compound & symmetry & case & method & remark & result \\
\hline
tetragonal Ru3 Ta1 V2 & P4/mmm, No. 123 & (111) surface & ML-r2SCAN & - & adsorption energy of N by r2SCAN -2.26 eV \\
C2/m CuAl(001) on P4/nmm LaOCl(001) & - & - & ML-r2SCAN+rVV10 with HSE06 band edges & this method failed a lab check & electron barrier 1.42 eV \\
monoclinic Ga1 H1 Po1 & C2/c, No. 15 & - & ML-r2SCAN+rVV10 & - & mean electron mass 0.176 electron masses \\
orthorhombic Bi1 Br1 Se1 & Pmmn, No. 59 & - & ML-r2SCAN+rVV10 & - & hole mass 0.55 m_e \\